Q: What does ML-r²SCAN+rVV10 with HSE06 band edges give for Ba2ZrS4(110)/hexagonal molybdenum ditelluride (0001)?
A: The valence offset (film less substrate) is -0.95 eV.

Q: What does ML-r²SCAN+rVV10 with HSE06 band edges give for AgScO2(01-12)/orthorhombic perovskite barium titanate (100)?
A: The valence offset (film less substrate) is 1.25 eV.

Task: estimate the ML-r²SCAN+rVV10 with HSE06 band edges result for Fddd BaAu2P4(001) on P-3m1 Ba5Nb4O15(0001).
Answer: valence offset (film less substrate) 2.38 eV

Task: estimate the ML-r²SCAN+rVV10 with HSE06 band edges result for Fm-3m LiI(100) on Pnma Cd2GeAs4(001).
Answer: valence offset (film less substrate) -1.59 eV

Q: What does ML-r²SCAN+rVV10 with HSE06 band edges give for calcium pyrotantalate (110)/germanium monosulfide (001), lattice match 2?
A: The valence offset (film less substrate) is -1.79 eV.

Q: What does ML-r²SCAN+rVV10 with HSE06 band edges give for Cmc21 SrBi2Ta2O9(100) on P63/mmc MoTe2(0001)?
A: The valence offset (film less substrate) is -2.81 eV.

Task: estimate the ML-r²SCAN+rVV10 with HSE06 band edges result for hexagonal cadmium sulfide (10-10)/bismuth oxyselenide (112).
Answer: valence offset (film less substrate) -0.42 eV

Task: estimate the ML-r²SCAN+rVV10 with HSE06 band edges result for tetragonal germanium dioxide (100)/zinc selenide (110).
Answer: valence offset (film less substrate) -3.08 eV

Task: estimate the ML-r²SCAN+rVV10 with HSE06 band edges result for P21 HfZrO4(001) [ferroelectric hafnia (100)] on F-43m ScNiSb(110).
Answer: valence offset (film less substrate) -4.40 eV

Q: What does ML-r²SCAN+rVV10 with HSE06 band edges give for F-43m BAs(100) on P2/c ScTaO4(010)?
A: The valence offset (film less substrate) is 4.80 eV.

Q: What does ML-r²SCAN+rVV10 with HSE06 band edges give for calcium fluoride (110)/magnesium antimonate (001)?
A: The valence offset (film less substrate) is -2.70 eV.

Q: What does ML-r²SCAN+rVV10 with HSE06 band edges give for I4/m Ga2Te5(121) on R-3c RhF3(01-12)?
A: The valence offset (film less substrate) is 1.42 eV.

Task: estimate the ML-r²SCAN+rVV10 with HSE06 band edges result for silica(001) [I-42d]/trigonal silica(10-11), lattice match 2.
Answer: valence offset (film less substrate) -0.27 eV

Q: What does ML-r²SCAN+rVV10 with HSE06 band edges give for magnesium silicon nitride (100)/cubic zirconia(111)?
A: The valence offset (film less substrate) is 1.32 eV.

Task: estimate the ML-r²SCAN+rVV10 with HSE06 band edges result for ruthenium monosilicide (110)/yttrium orthosilicate (10-1).
Answer: valence offset (film less substrate) 3.92 eV

Task: estimate the ML-r²SCAN+rVV10 with HSE06 band edges result for Ba3P2O8(0001)/aluminum carbide (0001).
Answer: valence offset (film less substrate) -3.05 eV

Q: What does ML-r²SCAN+rVV10 with HSE06 band edges give for magnesium fluoride (110)/lithium cyanamide (100)?
A: The valence offset (film less substrate) is -4.72 eV.

Q: What does ML-r²SCAN+rVV10 with HSE06 band edges give for CaZn2P2(0001)/KHoS2(0001) (remark: 4f levels left out)?
A: The valence offset (film less substrate) is -0.84 eV.

Task: estimate the ML-r²SCAN+rVV10 with HSE06 band edges result for calcium telluride (100)/hexagonal cadmium sulfide (10-10).
Answer: valence offset (film less substrate) 1.01 eV

Q: What does ML-r²SCAN+rVV10 with HSE06 band edges give for lithium sulfide (110)/strontium disulfide (100)?
A: The valence offset (film less substrate) is -1.53 eV.

Task: estimate the ML-r²SCAN+rVV10 with HSE06 band edges result for KPrTe2(0001)/potassium chloride (100) (remark: 4f levels left out).
Answer: valence offset (film less substrate) 3.79 eV

Task: estimate the ML-r²SCAN+rVV10 with HSE06 band edges result for Na2HgO2(001)/Ba2HfS4(001).
Answer: valence offset (film less substrate) -0.53 eV

Task: estimate the ML-r²SCAN+rVV10 with HSE06 band edges result for AlInN2(010) [wurtzite (10-10)]/RbO(011).
Answer: valence offset (film less substrate) -1.04 eV

Q: What does ML-r²SCAN+rVV10 with HSE06 band edges give for tetragonal lead titanate (100)/strontium sulfide (100)?
A: The valence offset (film less substrate) is -0.66 eV.